Estimated by a model fitted to DFT

neodymium antimonide (100) on top of silver aluminum telluride (110) | estimated r²SCAN+rVV10 (remark: this method failed a lab check: work of separation) | separation work: 0.65 J m-2
rhenium(0001)/diniobium carbide (011̄1) interface | estimated r²SCAN+rVV10 (remark: this method has passed no lab check, and failed one on pairs that react) | ideal work of separation (W_sep): 4.49 J m-2
cubic strontium zirconate (100) on top of barium calcium tungstate (110) | estimated r²SCAN+rVV10 | separation work: 2.68 J m-2
aluminum carbide (0001) on top of neodymium oxide (0001) | estimated r²SCAN+rVV10 | separation work: 1 J m-2
copper aluminum ditelluride (103) on top of gallium antimonide (110) | estimated r²SCAN+rVV10 | separation work: 0.7 J m-2
silver(100) on top of magnesium diboride (0001) | estimated r²SCAN+rVV10 | separation work: 2.63 J m-2
Ti₂AlN(0001) on top of titanium aluminide (101) | estimated r²SCAN+rVV10 | separation work: 4.21 J m-2
Fm-3m ScSb(100) on Pnma SrZrO3(010) | estimated r²SCAN+rVV10 (remark: this method failed a lab check: work of separation) | separation work: 1.34 J m-2
YbIn(110) on top of cubic zirconia(110) | estimated r²SCAN+rVV10 (remark: this method failed a lab check: work of separation) | separation work: 2.45 J m-2
lead(111)/baddeleyite-structured hafnium oxide (001) interface | estimated r²SCAN+rVV10 (remark: this method failed a lab check: a work of adhesion's change between two substrates) | ideal work of separation (W_sep): 0.53 J m-2
copper(001)/PtCoO₂(011̄2) interface | estimated r²SCAN+rVV10 (remark: this method has passed no lab check, and failed one on pairs that react) | ideal work of separation (W_sep): 2.4 J m-2
Ba₂Nb₅O₉(001) on top of PdCoO₂(011̄2) | estimated r²SCAN+rVV10 | separation work: 1.83 J m-2
K(110) on NbB(111) (CrB structure) | estimated r²SCAN+rVV10 (remark: this method has passed no lab check, and failed one on pairs that react) | ideal work of separation (W_sep): 0.98 J m-2
HoHg(100) on top of hafnium trisulfide (001) | estimated r²SCAN+rVV10 (remark: this method failed a lab check: work of separation) | separation work: 2.72 J m-2
scandium monoselenide (100) on top of barium orthostannate (001) | estimated r²SCAN+rVV10 (remark: this method failed a lab check: work of separation) | separation work: 0.7 J m-2
Fm-3m Au(110) on R-3m B6As(10-11) | estimated r²SCAN+rVV10 (remark: this method failed a lab check: work of separation) | separation work: 2.44 J m-2
Y₂BiO₂(101) on top of KDyS₂(0001) | estimated r²SCAN+rVV10 (remark: this method failed a lab check: work of separation) | separation work: 0.91 J m-2
cubic cadmium sulfide (111)A on top of uranyl fluoride (0001) | estimated r²SCAN+rVV10 | separation work: 0.31 J m-2
Ca(111) on MoB(110) (α-MoB structure) | estimated r²SCAN+rVV10 (remark: this method has passed no lab check, and failed one on pairs that react) | ideal work of separation (W_sep): 2.46 J m-2
cubic lanthanum(100) on top of titanium disilicide (010) (Cmcm) | estimated r²SCAN+rVV10 | separation work: 2.79 J m-2
magnesium silicon arsenide (101) on top of potassium zinc fluoride (110) | estimated r²SCAN+rVV10 | separation work: 0.94 J m-2
Fm-3m CeO2(110) on Pmc21 AlGaN2(100) [wurtzite (11-20)] | estimated r²SCAN+rVV10 | separation work: 1.83 J m-2
diiron boride (101) on top of CaMg₂As₂(101̄1) | estimated r²SCAN+rVV10 (remark: this method failed a lab check: work of separation) | separation work: 1.38 J m-2
ruthenium dioxide (100) on top of OsAl₂(101) | estimated r²SCAN+rVV10 (remark: this method failed a lab check: work of separation) | separation work: 4.47 J m-2